Surrogate-model predictions

Crystal  Case  Theory  Binding energy (positive means attraction) for Sc_{Hf}^- + Si_{Hf}^0 -> (Sc_{Hf}-Si_{Hf})^- [eV]
monoclinic HfO2  Sc_{Hf}-Si_{Hf} associate  surrogate HSE06  0.25